# Estimates from a network trained on simulations for real and hypothetical materials (not first-principles results)

Within ML-r2SCAN+rVV10 with HSE06 band edges, the MoS2 monolayer/Ta2Se interface (remark: this method failed a lab check) is found to have a ΦBn of 0.15 eV.
monolayer PtSe2 on VS2 was studied in ML-r2SCAN+rVV10 with HSE06 band edges (remark: this method failed a lab check), where its ΦBn equals 1.23 eV.
the phosphorene monolayer/PdBi2 interface was studied in ML-r2SCAN+rVV10 with HSE06 band edges (remark: this method failed a lab check), where its ΦBn equals 0.33 eV.
Within ML-r2SCAN+rVV10 with HSE06 band edges, monolayer SnSe on Re(0001) (remark: this method failed a lab check) is found to have a ΦBn of 0.73 eV.
Within ML-r2SCAN+rVV10 with HSE06 band edges, the WSi2N4 monolayer/Td-MoTe2 interface (remark: this method failed a lab check) is found to have a ΦBn of 1.68 eV.
Within ML-r2SCAN+rVV10 with HSE06 band edges, the Bi2Te3 monolayer/Tl(0001) interface (remark: this method failed a lab check) is found to have a ΦBn of -0.85 eV.
the α-In2Se3 monolayer (tetrahedral In down)/TiTe2 interface was studied in ML-r2SCAN+rVV10 with HSE06 band edges (remark: this method failed a lab check), where its ΦBn equals 1.00 eV.
Within ML-r2SCAN+rVV10 with HSE06 band edges, the SnS2 monolayer/Zn(0001) interface (remark: this method failed a lab check) is found to have a ΦBn of 0.16 eV.